{"formula": "Al₉Ge₁₆Mn₃Rh₁₂", "sg": "R3̄m", "xc": "ML-r2SCAN", "predicted band-gap energy [eV]": 0.00}
{"formula": "EuAgP2", "sg": "P4/nmm", "xc": "ML-r2SCAN", "predicted band-gap energy [eV]": 0.00}